These calculated values have been blurred a little, so none is exact.

For As substituting for Ge or Si at the Si0.75Ge0.25/Si(110) heterointerface (1.19×10¹⁴ per cm²) (remark: the alloy is an ordered stand-in), we find the approximate r2SCAN meta-GGA dopant energy difference (Si0.75Ge0.25 interior minus Si interior) to be about 0.0 eV.
The approximate HSE06 hybrid DFT result for the dopant energy difference (Si0.75Ge0.25 interior minus Si interior) of Pb substituting for Ge or Si at the Si0.75Ge0.25/Si(110) heterointerface (1.19×10¹⁴ per cm²) (remark: the alloy is an ordered stand-in) is about -0.05 eV.
For Fe_Al or Fe_Ga at the Al0.25Ga0.75As/GaAs(001) interface (1.56×10¹⁴ per cm²), the ΔE for solute transfer (bulk GaAs → bulk Al0.25Ga0.75As) at the approximate r2SCAN meta-GGA level of theory is 0.0 eV.
Approximate r2SCAN meta-GGA puts the ΔE for solute transfer (bulk GaAs → bulk AlAs) for the AlAs/GaAs(001) heterojunction with an interfacial Se_As defect (1.56×10¹⁴ per cm²) at -0.16 eV.
The approximate r2SCAN meta-GGA prediction for the ΔE for solute transfer (bulk GaAs → bulk In0.25Ga0.75As) of Si_Ga or Si_In at the In0.25Ga0.75As/GaAs(001) interface (1.56×10¹⁴ per cm²) is about 0.04 eV.
In the approximate r2SCAN meta-GGA description of Fe_Al or Fe_In at the In0.5Al0.5As/InP(001) interface (1.43×10¹⁴ per cm²), the ΔE for solute transfer (bulk InP → bulk In0.5Al0.5As) is 0.2 eV.
For a system consisting of Mg_Al or Mg_Ga at the AlN/GaN(0001) interface (2.85×10¹⁴ per cm²), the approximate r2SCAN meta-GGA ΔE for solute transfer (bulk GaN → bulk AlN) is 0.15 eV.
System: the Al0.25Ga0.75N/GaN(0001) heterojunction with an interfacial O_N defect (2.85×10¹⁴ per cm²); functional: approximate r2SCAN meta-GGA; ΔE for solute transfer (bulk GaN → bulk Al0.25Ga0.75N): -0.01 eV.
For O_i at the Si0.5Ge0.5/Si(110) heterointerface (1.19×10¹⁴ per cm²) (remark: the alloy is an ordered stand-in), we find the approximate HSE06 hybrid DFT dopant energy difference (Si0.5Ge0.5 interior minus Si interior) to be -0.24 eV.
According to approximate HSE06 hybrid DFT, the ΔE for solute transfer (bulk GaN → bulk Al0.25Ga0.75N) for the Al0.25Ga0.75N/GaN(0001) heterojunction with an interfacial C_N defect (2.85×10¹⁴ per cm²) equals about 0.2 eV.
Within approximate r2SCAN meta-GGA, the ΔE for solute transfer (bulk GaAs → bulk AlAs) for interstitial Cu at the AlAs/GaAs(001) interface (1.56×10¹⁴ per cm²) comes to about -0.26 eV.
Modelling C in place of Ge or Si at the interface of Ge on Si0.25Ge0.75(001) (1.59×10¹⁴ per cm²) (remark: the alloy is an ordered stand-in) with approximate r2SCAN meta-GGA, one finds that the partitioning energy (bulk Ge minus bulk Si0.25Ge0.75) is -0.02 eV.
If you need the dopant energy difference (Si0.75Ge0.25 interior minus Si interior) for Be in place of Ge or Si at the interface of Si0.75Ge0.25 on Si(001) (1.69×10¹⁴ per cm²) (remark: the alloy is an ordered stand-in), approximate HSE06 hybrid DFT gives -0.35 eV.
Property: partitioning energy (bulk Si minus bulk Si0.75Ge0.25); system: O as an interstitial at the interface of Si on Si0.75Ge0.25(001) (1.66×10¹⁴ per cm²) (remark: the alloy is an ordered stand-in; a nearly equal site gives another shift); approximate r2SCAN meta-GGA value: about 0.09 eV.
As for Fe_Al or Fe_In at the In0.5Al0.5As/InP(001) interface (1.43×10¹⁴ per cm²), the ΔE for solute transfer (bulk InP → bulk In0.5Al0.5As) with approximate HSE06 hybrid DFT comes out at 0.18 eV.
The table lists the approximate r2SCAN meta-GGA ΔE for solute transfer (bulk GaAs → bulk In0.5Ga0.5P) for Be_Ga or Be_In at the In0.5Ga0.5P/GaAs(001) interface (1.56×10¹⁴ per cm²) as 0.22 eV.
Modelling In_Al or In_Ga at the AlAs/GaAs(001) interface (1.56×10¹⁴ per cm²) with approximate HSE06 hybrid DFT, one finds that the ΔE for solute transfer (bulk GaAs → bulk AlAs) is about -0.16 eV.
Going by approximate r2SCAN meta-GGA, the solute energy difference (germanium interior minus silicon interior) for substitutional B on Ge or Si sites at the Ge/Si(001) interface (1.69×10¹⁴ per cm²) should be -0.4 eV.
